A fitted model's guesses for materials that may not exist (not calculations):

crystal; space group; system; theory; result
Ta4C3; #160; (11-20) face; ML-r²SCAN+rVV10; surface energy γ 3.29 J m-2
Y2ScAlRh; #25; -; ML-DFT (r2SCAN); K0 72 GPa
In on ZnTe(001); -; -; ML-DFT (r2SCAN); interface energy E_int 0.06 J m-2
PbYSSe; #160; -; ML-hybrid DFT (HSE06); predicted band gap Eg 0.00 eV